Estimates, from a fitted model

Each compound, then its ML-estimated volume per atom [Å³/atom]
HRh, 8.08
CuLaSrTe3, 31.0
Rh2Tb4As5 (space group P-3m1, trigonal), 20.7
HoRbP2S6, 24.7
Mn4P2I3, 25.2
Li6Na6TiCo4F28, 11.59
RbMgAsS3, 26.0
GaBiCl6, 28.9